| Compound | Symmetry | Case | Method | Remark | Result |
|---|---|---|---|---|---|
| Ti5Co4Ni | P4/mmm | - | ML-r²SCAN | - | bulk resistivity at room temperature 33.0 μΩ cm |
| melt-quenched amorphous P2O5-Bi2O3 (molar ratio 89:11) | - | - | ML-r2SCAN+rVV10 | a learned potential made the glass | energy of formation ΔEf -2.13 eV atom⁻¹ |
| Ti3CNS | P-3m1 | (01-11) surface | ML-r²SCAN | - | ΔE_H* (r2SCAN) -0.63 eV |
| BaHf0.25Ti0.75O3/SrSn0.75Ti0.25O3 on BaTiO3(001) | - | - | an ML model of a dielectric-dependent hybrid with spin–orbit coupling | this method failed a lab check | electron barrier from BaHf0.25Ti0.75O3 into SrSn0.75Ti0.25O3 1.31 eV |
| Rb2Ni2CoS4 | Fmmm | at 300 K | ML-r2SCAN+rVV10 | - | kL (no isotope scattering) 2.68 W/m-K |
| B4MnN2OSc4 | P-3m1 | - | ML-r²SCAN | - | modulus of rigidity 165 GPa |
| H3C3BrN2O4 | P2_12_12_1 | - | ML-HSE | - | predicted VBM–CBM gap 4.18 eV |
| CaS | Fm-3m | H on S's site | ML-r2SCAN with HSE06 band edges | further charges may be stable | (-/0) level relative to the valence band maximum 2.70 eV |
| CaMg2N2 | P-3m1 | (0001) surface | ML-r²SCAN | - | VBM depth below vacuum 3.17 eV |
| GaN(0001)/AuIn2 interface | - | - | ML-r2SCAN with HSE06 band edges | this method failed a lab check | Schottky barrier height for electrons 0.71 eV |
| AlPO4 | P2/c | interstitial O | ML-HSE | further charges may be stable | (0/+) level relative to the valence band maximum 1.23 eV |
| Ba2Ti2InGa6 | F-43m | - | ML-r²SCAN | - | modulus of rigidity 30.9 GPa |
| HfNi2Te3Se6 | Cmcm | - | ML-r2SCAN+rVV10 | - | formation enthalpy -0.47 eV atom⁻¹ |
| Zn2WO4 | C2/c | - | ML-HSE | - | formation enthalpy -1.63 eV atom⁻¹ |
| melt-quenched amorphous Lu2O3-ZnO-TiO2 (molar ratio 46:39.4:14.6) | - | - | ML-r²SCAN | a learned potential made the glass | static relative permittivity 16.3 |
| O5PRe | C2/c | - | ML-r²SCAN | - | compression modulus 81 GPa |